Formula, Functional, Remark, Static dielectric constant
amorphous Se₄₇Ge₂₉S₁₈P₆, ML-DFT (r2SCAN), a learned potential made the glass, 8.0
amorphous Te₈₂Al₉Mg₉, ML-DFT (r2SCAN), a learned potential made the glass, 27.5
amorphous HfO₂-B₂O₃-SiO₂ (molar ratio 51.9:23.5:24.7), ML-DFT (r2SCAN), a learned potential made the glass, 8.9
amorphous Hf₀.₈₁Al₀.₁₉O₁.₆₆N₀.₁₆, ML-DFT (r2SCAN), a learned potential made the glass, 18.4
amorphous In75Sc18Ga7 oxide, ML-DFT (r2SCAN), a learned potential made the glass, 16.4
amorphous Ta₂O₅-BaO-SnO₂ (molar ratio 73.9:15.7:10.4), ML-DFT (r2SCAN), a learned potential made the glass, 18.2
amorphous Se₅₄Nb₃₀As₁₆, ML-DFT (r2SCAN), a learned potential made the glass, 16.0
amorphous Mg₀.₅₈B₀.₄₂O₀.₈₇N₀.₂₃, ML-DFT (r2SCAN), a learned potential made the glass, 8.2
amorphous Ba60Ga32Sn8 oxide, ML-DFT (r2SCAN), a learned potential made the glass, 14.7
amorphous SnO₂-In₂O₃-SiO₂-Bi₂O₃ (molar ratio 63.5:12.9:18.8:4.7), ML-DFT (r2SCAN), a learned potential made the glass, 13.9
amorphous In38Ge29Zn19Al14 oxide, ML-DFT (r2SCAN), a learned potential made the glass, 12.2
amorphous Se₃₈Si₂₃As₂₀Ge₁₉, ML-DFT (r2SCAN), a learned potential made the glass, 11.8